Estimates, from a fitted model

ML-estimated volume per atom V₀ [Å³]
CuC₂Cl₂O₆F₆ (P-1, no. 2) is 13.9
Ba₂MgP₂(H₂O₅)₂ is 11.3
K₂BaGeSe₅ is 31
GdAsGe₂ is 21
GeBr₃.₉₉F₀.₀₁ is 35
Pca21 SbH4C2Br4O2 is 19.0
PtAgTeS is 21
MnBaTlBr₇ is 32
HfPb₂WO₈ is 13.5
Cmmm Nb7B6Si3 is 12.0
Er₆MnAs₂ is 25
ErNiH9C6N5 is 10.8
Lu₂FeIrO₆ is 11.3
La₅Ga₂Cl₉ (P-1, no. 2) is 29
SrI₂O₈ is 14.9
ScTi2O is 14.4